Wherever a method is named below, the value is a machine-learned estimate of what it would give, not a calculation or measurement. Some random noise has been added.

Q: What is the surrogate HSE06 capture energy (drop in energy on adding one neutral interstitial to the neutral cluster) for an extra Ti atom between lattice sites held at a vacant site bordered by one Ga in substitutional positions in silicon? A: 2.3 eV.
Result for a vacant site bordered by one As and three P in substitutional positions in germanium, surrogate HSE06 level, full dissociation energy (cost of separating the cluster into a vacancy and individual dopants, all neutral): 5.8 eV.
For the neutral binding energy (referenced to the two isolated neutral defects, positive if pairing is favoured) for a defect pair in SiGe, ordered as zinc blende (the real alloy is random) with one Co atom in place of a host Si atom next to the Cr interstitial, the surrogate HSE06 value is about 2.31 eV.
[surrogate HSE06] The binding energy for the nearest-neighbour configuration of the Ca_Ge substitutional defect and Na substituting for Ge in SiGe (remark: all defects neutral) is about 3.11 eV.
Checked the surrogate HSE06 neutral-state binding energy for Ge (Fd-3m) with one Nb atom in an interstitial position sitting right next to Mo at an interstitial site and got about 1.8 eV.
Modelling the Ca-on-Si substitution paired with Sc substituting for Si at nearest-neighbour distance in silicon with surrogate HSE06, one finds that the binding energy (drop in energy from two distant neutral defects to one neutral pair) is 2.61 eV.
